The numbers that follow are not calculations or measurements: all are machine-learned estimates of what the specified method would give. Some random noise has been added.

Estimated r2SCAN+rVV10 predicts the work of separation (relaxed, with the impurity staying on whichever surface gives the lower energy) for Mo(110) on rock salt-type NaCl(110) with B at a coverage of 0.21 ML between them (remark: this method failed a lab check: a work of adhesion's change between two substrates) to be 0.6 J/m².
The table lists the estimated r2SCAN+rVV10 relaxed work of separation for CrB-type NbB(010) covered first with an amount of O equivalent to 0.38 ML and then with Al3Sc(111) (remark: this method has passed no lab check, and failed one on pairs that react) as 3.4 J/m².
The estimated r2SCAN prediction for the relaxed adhesion energy (work per area to split the interface, minimized over which surface keeps the impurity) of CuPd(110)/YF3(001) (β-YF3 structure) with 0.14 ML of O between film and substrate (remark: not checked against measurements) is about 0.7 J/m2.
For a system consisting of Pd(111) deposited over O at a coverage of 0.60 ML on TiO2(101) (rutile structure) (remark: not checked against measurements), the estimated r2SCAN impurity-modified work of separation is about 0.22 J/m².
According to estimated r2SCAN, the relaxed film-substrate work of separation for Pd(111)/rutile-type RuO2(110) with an amount of O equivalent to 2/3 ML between film and substrate (remark: not checked against measurements) equals 0.9 J/m2.
For the Au(111)/TiSi2(010) (C49 structure) boundary decorated with 12.8 P atoms per square nanometre (remark: this method has passed no lab check, and failed one on pairs that react), the estimated r2SCAN+rVV10 work of separation is about 0.89 J/m².
Applied to Pt(111) on B-ended rhenium diboride-type ReB2(0001) with Ti at an areal density of 13.8 nm^-2 where the two meet (remark: not checked against measurements), estimated r2SCAN gives the relaxed work of adhesion as 6.4 J/m2.
In the case of Ir(111)/ZnTiO3(0001) (ilmenite structure) with C impurities at 1.1e15 cm⁻² between film and substrate (remark: not checked against measurements), the relaxed work of separation from estimated r2SCAN is 0.7 J/m².
Q: What is the estimated r2SCAN+rVV10 relaxed separation work for Cu(111) in contact with ZrO2-ended cubic perovskite-type BaZrO3(001) across an interface containing C at 12.3 atoms per nm² (remark: this method failed a lab check: a work of adhesion's change between two substrates)? A: about 0.3 J/m².
In the estimated r2SCAN+rVV10 description of the La(111)/B-ended Ta2B(001) (CuAl2 structure) stack with O impurities at 5.2e14 cm⁻² between the layers (remark: this method has passed no lab check, and failed one on pairs that react), the work of separation after relaxation is 2.0 J/m2.
What does estimated r2SCAN give for the work of separation of NiAl(110)/VSi-ended A15-type V3Si(001) with B at 0.71 monolayer coverage between film and substrate (remark: not checked against measurements)? about 2.6 J/m2.
